crystal & theory & remark & VBO (first layer − the second layer) [eV] \\
\hline
GaAs0.4375P0.0625Sb0.5/InAsP (P fraction 0.6875) heterojunction, pseudomorphic on InP(001) & ML-HSE06+SOC & this method failed a lab check & 0.59 \\
ZnMgSe (Zn fraction 0.375)/In0.4375Ga0.5625As0.25P0.75 heterojunction, pseudomorphic on InP(001) & ML-HSE06+SOC & this method failed a lab check & -1.21 \\
InAsP (P fraction 0.6875)/In0.5Al0.4375Ga0.0625As heterojunction, pseudomorphic on In0.9375Ga0.0625P(110) & ML-HSE06+SOC & this method failed a lab check & 0.03 \\
Al0.8125Ga0.1875As0.625P0.375/In0.125Al0.875As0.875P0.125 heterojunction, pseudomorphic on GaAs(001) & ML-HSE06+SOC & this method failed a lab check & -0.08 \\
InAsP (P fraction 0.5)/In0.1875Al0.5Ga0.3125As heterojunction, pseudomorphic on In0.25Ga0.75As(001) & ML-HSE06+SOC & this method failed a lab check & 0.22 \\
HgCdS (Hg fraction 0.1875)/In0.4375Al0.5625As0.5P0.5 heterojunction, pseudomorphic on InP(110) & ML-HSE06+SOC & this method failed a lab check & -0.86 \\
In0.5Ga0.5As/Hg0.4375Mg0.5625Se on ZnTe(110) & ML-HSE06+SOC & this method failed a lab check & 1.00 \\
SiGe (Ge fraction 0.125)/SiGe (Ge fraction 0.71875) heterojunction, pseudomorphic on Ge(110) & ML-HSE06+SOC & this method failed a lab check & -0.31 \\
InGaAs (In fraction 0.25)/Hg0.25Cd0.75S0.9375Se0.0625 heterojunction, pseudomorphic on GaAs(110) & ML-HSE06+SOC & this method failed a lab check & 1.08 \\
ZnMgSe (Zn fraction 0.75)/In0.375Ga0.625As0.5625P0.4375 heterojunction, pseudomorphic on GaAs(110) & ML-HSE06+SOC & this method failed a lab check & -1.03 \\
GeSn (Sn fraction 0.125)/Si0.0625Ge0.84375Sn0.09375 heterojunction, pseudomorphic on Si(110) & ML-HSE06+SOC & this method failed a lab check & 0.12 \\
SiGe (Ge fraction 0.75)/SiGe (Ge fraction 0.53125) heterojunction, pseudomorphic on GaAs(110) & ML-HSE06+SOC & this method failed a lab check & 0.14 \\
MgS0.625Se0.25Te0.125/Hg0.375Zn0.625S0.5Te0.5 heterojunction, pseudomorphic on InP(001) & ML-HSE06+SOC & this method failed a lab check & -1.11 \\
In0.3125Al0.3125Ga0.375P/InP heterojunction, pseudomorphic on GaAs(001) & ML-HSE06+SOC & this method failed a lab check & -0.28 \\
MgSSe (Se fraction 0.0625)/GaAsSb (Sb fraction 0.5) heterojunction, pseudomorphic on GaSb(001) & ML-HSE06+SOC & this method failed a lab check & -2.23 \\
InAlP (In fraction 0.9375)/InAlAs (In fraction 0.5625) heterojunction, pseudomorphic on GaAs(001) & ML-HSE06+SOC & this method failed a lab check & -0.31 \\